Estimated by a model fitted to DFT

crystal	theory	remark	work of separation [J/m²]
film of LiZn(110) (Fd-3m) on silver oxide (110) (Pn-3m)	estimated r2SCAN+rVV10	this method failed a lab check: work of separation	2.83
R-3m CuCrO2(1-102) on P3121 Te(10-10)	estimated r2SCAN+rVV10	-	0.58